Surrogate-model predictions

When a film of hexagonal Co(10-10) on orthorhombic ZrGe2(001) is calculated with ML-r²SCAN+rVV10, the work of separation is 3.29 J/m².

When a film of orthorhombic ZrSi(010) on trigonal Ti3O(0001) is calculated with ML-r²SCAN+rVV10, the work of separation is 4.33 J/m².

When a film of rhombohedral LiPb(10-11) on rutile RuO2(110) is calculated with ML-r²SCAN+rVV10, the work of separation is 2.39 J/m².

When Ti-terminated 211 MAX-structured Ti2AlC(0001) with a Sn(100) overlayer is calculated with ML-r²SCAN+rVV10 (remark: this method has passed no lab check, and failed one on pairs that react), the work of separation is 3.4 J/m².

When a film of bcc Ta(111) on fcc Pd(111) is calculated with ML-r²SCAN+rVV10, the work of separation is 4.91 J/m².

We ran ML-r²SCAN+rVV10 on a film of hexagonal Ti(10-10) on tetragonal Ti3Ge(110) and found that its work of separation is 3.97 J/m².

We ran ML-r²SCAN+rVV10 on a film of cubic BaMoO3(110) on fluorite CaF2(110) (remark: this method failed a lab check: work of separation) and found that its work of separation is 1.22 J/m².

When a film of NiAs-type RhTe(10-10) on orthorhombic LaFeO3(100) is calculated with ML-r²SCAN+rVV10 (remark: this method failed a lab check: work of separation), the work of separation is 0.47 J/m².

We ran ML-r²SCAN+rVV10 on a film of hexagonal Ti5Si3(0001) on hexagonal BN(0001) (remark: this method failed a lab check: work of separation) and found that its work of separation is 0.78 J/m².

We ran ML-r²SCAN+rVV10 on a film of fcc Ag(111) on hexagonal WB2(10-12) and found that its work of separation is 2.26 J/m².

When a film of tetragonal Hf5Te4(110) on trigonal TiS2(0001) is calculated with ML-r²SCAN+rVV10 (remark: this method failed a lab check: work of separation), the work of separation is 1.1 J/m².

We ran ML-r²SCAN+rVV10 on Fd-3m LiZn(100) on Fm-3m ZrO2(111) (remark: this method failed a lab check: work of separation) and found that its work of separation is 0.95 J/m².

When P-3m1 Ag2F(01-11) on Fm-3m ScS(100) is calculated with ML-r²SCAN+rVV10, the work of separation is 1.75 J/m².

When a film of orthorhombic Nb3B4(001) on monoclinic TiS3(10-1) is calculated with ML-r²SCAN+rVV10 (remark: this method failed a lab check: work of separation), the work of separation is 3.77 J/m².

When P6322 Ni3N(0001) on P-3m1 HfTe2(0001) is calculated with ML-r²SCAN+rVV10, the work of separation is 1.41 J/m².

We ran ML-r²SCAN+rVV10 on a film of cubic ZrRh3(110) on tetragonal FePt(001) and found that its work of separation is 4.72 J/m².

When a film of hexagonal Co(10-11) on orthorhombic Te2SO7(010) is calculated with ML-r²SCAN+rVV10 (remark: this method failed a lab check: work of separation), the work of separation is 0.5 J/m².

We ran ML-r²SCAN+rVV10 on Fm-3m PtIn2(111) on P-3m1 ZrSe2(0001) (remark: this method failed a lab check: work of separation) and found that its work of separation is 0.59 J/m².

When a film of tetragonal CuAl2(110) on cubic SrF2(111) is calculated with ML-r²SCAN+rVV10 (remark: this method failed a lab check: work of separation), the work of separation is 0.63 J/m².

We ran ML-r²SCAN+rVV10 on a film of orthorhombic BiVO4(010) on orthorhombic Ta3N5(110) and found that its work of separation is 1.03 J/m².

We ran ML-r²SCAN+rVV10 on a film of fcc Ni(100) on orthorhombic AgCu2PS4(010) (remark: this method failed a lab check: work of separation) and found that its work of separation is 2.36 J/m².

We ran ML-r²SCAN+rVV10 on W-terminated CuAl2-structured W2B(001) with a Tl(0001) overlayer (remark: this method has passed no lab check, and failed one on pairs that react) and found that its work of separation is 2.21 J/m².

When Fm-3m ThN(111) on P6422 TaSi2(0001) is calculated with ML-r²SCAN+rVV10, the work of separation is 3.43 J/m².

When a film of hexagonal Hf(10-11) on cubic CsF(100) is calculated with ML-r²SCAN+rVV10 (remark: this method failed a lab check: work of separation), the work of separation is 1.02 J/m².